ML-r2SCAN+rVV10 with HSE06 band edges predicts that tetragonal K₂PdCl₄(201) covered by tetragonal BaTiO₃(110) has a valence band discontinuity ΔEv (positive if higher in BaTiO₃) of 0.57 eV.
ML-r2SCAN+rVV10 with HSE06 band edges predicts that F-43m BeS(110) on Fd-3m C(110), fit 2 has a valence band discontinuity ΔEv (positive if higher in BeS) of -1.04 eV.
ML-r2SCAN+rVV10 with HSE06 band edges gives tetragonal CaHI(001) covered by monoclinic Bi₂In₄S₉(001) a valence band discontinuity ΔEv (positive if higher in Bi₂In₄S₉) of 0.59 eV.
ML-r2SCAN+rVV10 with HSE06 band edges gives rhombohedral Al₂O₃(011̄2) covered by half-Heusler VFeSb(110) a valence band discontinuity ΔEv (positive if higher in VFeSb) of 3.83 eV.
ML-r2SCAN+rVV10 with HSE06 band edges gives P-3m1 CaMg2Sb2(0001) on F-43m BP(110) a valence band discontinuity ΔEv (positive if higher in CaMg₂Sb₂) of 0.69 eV.
ML-r2SCAN+rVV10 with HSE06 band edges gives monoclinic VS₄(111̄) covered by cubic KZnF₃(100) a valence band discontinuity ΔEv (positive if higher in KZnF₃) of -2.37 eV.
ML-r2SCAN+rVV10 with HSE06 band edges predicts that triclinic HfZrO₄(110) [baddeleyite (110)] covered by rhombohedral RbLaO₂(0001) has a valence band discontinuity ΔEv (positive if higher in RbLaO₂) of 4.05 eV.
ML-r2SCAN+rVV10 with HSE06 band edges gives trigonal CaZn₂As₂(101̄1) covered by cubic BP(110), fit 3 a valence band discontinuity ΔEv (positive if higher in BP) of -1.00 eV.
ML-r2SCAN+rVV10 with HSE06 band edges predicts that rhombohedral LaCuO₂(011̄2) covered by rock-salt NaI(100) has a valence band discontinuity ΔEv (positive if higher in NaI) of -0.28 eV.
ML-r2SCAN+rVV10 with HSE06 band edges gives P63mc InN(10-10) on F-43m GaAs(110) a valence band discontinuity ΔEv (positive if higher in InN) of -0.95 eV.
ML-r2SCAN+rVV10 with HSE06 band edges gives orthorhombic SrZnO₂(001) covered by rhombohedral Ba₂BiSbO₆(011̄2) a valence band discontinuity ΔEv (positive if higher in Ba₂BiSbO₆) of 1.29 eV.
ML-r2SCAN+rVV10 with HSE06 band edges predicts that PbFCl-type LaSF(001) covered by orthorhombic YF₃(010) has a valence band discontinuity ΔEv (positive if higher in YF₃) of -4.10 eV.